Estimates from a network trained on simulations

## interface between TiN(001) and Sr-terminated SrMoO$_3$(001)
ML-r²SCAN+rVV10 results
remark: this method failed a lab check
work of separation: 0.92 J/m²

## Ta$_{0.7}$Al$_{0.3}$O$_{2.2}$/InP
ML-r²SCAN with hybrid band edges results
remark: a learned potential made the glass; this method failed a lab check
electron barrier: 2.15 eV

## 2L-CaBi$_2$O$_4$
ML-r²SCAN+rVV10 results
remark: this method failed a lab check
work of separation: 0.364 J/m²

## amorphous B$_2$O$_3$/CaO-doped SiO$_2$ (15.6 mol% B$_2$O$_3$ and 5.8 mol% CaO)
ML-r²SCAN+rVV10 results
remark: a learned potential made the glass
Young's modulus: 51.8 GPa

## Ba4TiAs4 (P-43n)
ML-r²SCAN+rVV10 results
electron effective mass: 1.89 m_e

## hexagonal Zr$_6$ReBi$_2$ (P$\bar{6}$2m), (10$\bar{1}$1)-oriented surface
ML-r2SCAN results
surface energy: 1.45 J/m2

## tetragonal Na$_2$BeSiSe$_4$ (I$\bar{4}$)
ML-G0W0 with spin-orbit coupling results
predicted band gap: 4.46 eV

## hexagonal BTc₃O₆ (P6₃/mcm)
ML-r²SCAN+U results
formation energy: -1.63 eV/atom